# Estimates from a network trained on simulations for possibly hypothetical materials (not calculations)

scandium gallium oxide Sc3GaO6 (Cmc2_1), temperature: 300 K by ML-r²SCAN -> κL along c 6 W/m-K
strontium manganese bismuth oxide SrMnBiO6 (P312), temperature: 300 K by ML-r2SCAN+U -> κL along c 2.2 W/m-K
TiGd2B2O8 (Pbcn), temperature: 300 K by ML-r²SCAN -> κL along c 6 W/m-K
sodium calcium phosphide Na4CaP2 (R-3m), temperature: 300 K by ML-r²SCAN -> κL along c 1.5 W/m-K